Estimates, from a fitted model

# ML-estimated Debye temperature [K]; ML-estimated bulk modulus [GPa]; ML-estimated coefficient of thermal conductivity [W/(cm K)]; ML-estimated atomic volume [Å³ per atom]
TiTa2Mo = 293, 183, 0.309, 17.2
Pt0.06Ru0.94 = 517, 317, 0.75, 13.7
Dy(GaPd)2 = 209, 114, 0.214, 18.0
Na2Os3Si3 = 305, 118, 0.112, 16.5
Ca0.51Sr0.34Mn4N12 = 393, 56, 0.0425, 13.4
P5Zr6 = 422, 145, 0.116, 17.7
Al20Ru2Sc = 496, 102, 0.215, 16.4
PbPd2Sm = 169, 94, 0.105, 20